Predictions of a model fitted to DFT for possibly hypothetical materials (not calculations)

At the ML-HSE level, NiPd2 (space group Fm-3m) shows a predicted band gap of 0.00 eV.
At the ML-HSE level, SrCrHf2 (space group Cmce) shows a predicted band gap of 0.00 eV.
At the ML-HSE level, Rb2CuAsO4 (space group Pmn2_1) shows a predicted band gap of 3.31 eV.
According to ML-HSE, MnCo2P2 (space group Pnma) has a predicted band gap of 0.00 eV.
At the ML-HSE level, Ra2ScTaO6 (space group Fm-3m) shows a predicted band gap of 4.75 eV.
According to ML-HSE, orthorhombic perovskite YInO3 has a predicted band gap of 4.28 eV.
At the ML-HSE level, C12H8N2O4S (space group C2/c) shows a predicted band gap of 2.83 eV.
According to ML-HSE, Bi4Ge5O14(AsO4) (space group Pm) has a predicted band gap of 1.60 eV.
At the ML-HSE level, MgCuGeCSe2 (space group P-1) shows a predicted band gap of 0.21 eV.
At the ML-PBE0 level, Sr4NaLuSi8B4O28 (space group Fmm2) shows a predicted band gap of 7.50 eV.
At the ML-HSE level, Pu2Zr4VBr11 (space group P-3m1) shows a predicted band gap of 0.83 eV.
At the ML-HSE level, As8W6Se8S3 (space group P-1) shows a predicted band gap of 1.32 eV.
At the ML-HSE level, Ra2Ca5Sn2Te6Pb3 (space group R-3m) shows a predicted band gap of 0.60 eV.
According to ML-HSE, Ni3Al (space group Pmmn) has a predicted band gap of 0.00 eV.
According to ML-DD-r2SCANH with spin-orbit coupling, ZnBeAlPN4 (space group P2_1/c) has a predicted band gap of 6.20 eV.
At the ML-DD-RSH-CAM with spin-orbit coupling level, ordered AlAs0.5P0.5 (space group R3m) shows a predicted band gap of 2.21 eV.
According to ML-HSE, Sr5CdS6 (space group Cm) has a predicted band gap of 3.32 eV.
At the ML-HSE level, Mg16Cr7Ni24S (space group Pm) shows a predicted band gap of 0.00 eV.
According to ML-HSE, CdTiO3 (space group R3c) has a predicted band gap of 4.28 eV.
According to ML-HSE, CsGa2Mg2F11 (space group I-4m2) has a predicted band gap of 8.43 eV.
At the ML-HSE level, ordered W8.5Mo1.5S19 (space group Imm2) shows a predicted band gap of 1.37 eV.
According to ML-HSE, BaMg2AlN3 (space group P6_3mc) has a predicted band gap of 2.34 eV.
At the ML-HSE level, K2NaCa2LuCl12 (space group P-31c) shows a predicted band gap of 2.82 eV.
At the ML-GW (G0W0@r2SCAN) level, YInF6 (space group P6_3/mmc) shows a predicted band gap of 10.26 eV.
According to ML-HSE, Fr3InP2 (space group Ibam) has a predicted band gap of 1.04 eV.
According to ML-HSE, LiYO2(OH)2 (space group Pna2_1) has a predicted band gap of 5.66 eV.
At the ML-HSE level, Ti4AsN2S (space group P-6m2) shows a predicted band gap of 0.00 eV.
At the ML-HSE level, K2V3O8 fresnoite shows a predicted band gap of 3.02 eV.
At the ML-HSE level, Ca2SrN3 (space group Cmce) shows a predicted band gap of 0.17 eV.
According to ML-HSE, BiZrNbO6 (space group P21) has a predicted band gap of 3.98 eV.
According to ML-HSE, NbV3Sb4S8 (space group P6_3mc) has a predicted band gap of 0.00 eV.
At the ML-HSE level, FrTc2Ni3Ag2O12 (space group C2/m) shows a predicted band gap of 0.10 eV.